Approximate values from a learned model (not calculations):

When a monoclinic GaTe (20-1)/hexagonal WS2 (0001) stack is calculated with ML-r2SCAN+rVV10 with HSE06 band edges, the valence-band offset (GaTe minus WS2) is 0.34 eV. When I4mm Pb2ZrTiO6(100) [perovskite (110)] on Fd-3m Si(100), fit 2 is calculated with ML-r2SCAN+rVV10 with HSE06 band edges, the valence-band offset (Pb2ZrTiO6 minus Si) is -2.31 eV. When a monoclinic HfZrO4 (001) [ferroelectric hafnia (100)]/cubic BaO (100) stack, lattice match 2 is calculated with ML-r2SCAN+rVV10 with HSE06 band edges, the valence-band offset (HfZrO4 minus BaO) is -1.74 eV. We ran ML-r2SCAN+rVV10 with HSE06 band edges on an orthorhombic BaSiN2 (010)/cubic C (111) stack and found that its valence-band offset (BaSiN2 minus C) is 1.68 eV. We ran ML-r2SCAN+rVV10 with HSE06 band edges on an orthorhombic InS (100)/monoclinic La2Si2O7 (001) stack and found that its valence-band offset (InS minus La2Si2O7) is 1.34 eV. We ran ML-r2SCAN+rVV10 with HSE06 band edges on an orthorhombic Cs2P3 (001)/cubic RuSi (110) stack and found that its valence-band offset (Cs2P3 minus RuSi) is 0.23 eV. When a tetragonal La2O2Te (102)/cubic ZnSe (110) stack is calculated with ML-r2SCAN+rVV10 with HSE06 band edges, the valence-band offset (La2O2Te minus ZnSe) is 1.24 eV. We ran ML-r2SCAN+rVV10 with HSE06 band edges on Fdd2 PtF4(010) on Fddd RuAl2(101) and found that its valence-band offset (PtF4 minus RuAl2) is -2.31 eV. We ran ML-r2SCAN+rVV10 with HSE06 band edges on a tetragonal AlGaAs2 (100) [zincblende (110)]/monoclinic Lu2SiO5 (10-1) stack and found that its valence-band offset (AlGaAs2 minus Lu2SiO5) is 3.64 eV. We ran ML-r2SCAN+rVV10 with HSE06 band edges on Pnma TcP3(100) on P-62m NaO(10-10) and found that its valence-band offset (TcP3 minus NaO) is 1.60 eV. We ran ML-r2SCAN+rVV10 with HSE06 band edges on P212121 GeF2(101) on P21/m HfS3(001) and found that its valence-band offset (GeF2 minus HfS3) is -0.43 eV. When P-3m1 CaCd2Sb2(0001) on Pm-3m PbTiO3(110), fit 2 is calculated with ML-r2SCAN+rVV10 with HSE06 band edges, the valence-band offset (CaCd2Sb2 minus PbTiO3) is 2.62 eV. When an orthorhombic Ag2SO4 (001)/cubic BaSnO3 (100) stack is calculated with ML-r2SCAN+rVV10 with HSE06 band edges, the valence-band offset (Ag2SO4 minus BaSnO3) is 0.59 eV. When P-1 In4Sn3O12(01-1) on Pna21 MgSiN2(010) is calculated with ML-r2SCAN+rVV10 with HSE06 band edges, the valence-band offset (In4Sn3O12 minus MgSiN2) is -1.12 eV. We ran ML-r2SCAN+rVV10 with HSE06 band edges on P4/nmm BaHCl(001) on F-43m TiPtSn(110) and found that its valence-band offset (BaHCl minus TiPtSn) is -2.71 eV. When P4mm BaTiO3(110) on C2/c Al2Ge2O7(11-1) is calculated with ML-r2SCAN+rVV10 with HSE06 band edges, the valence-band offset (BaTiO3 minus Al2Ge2O7) is 0.46 eV.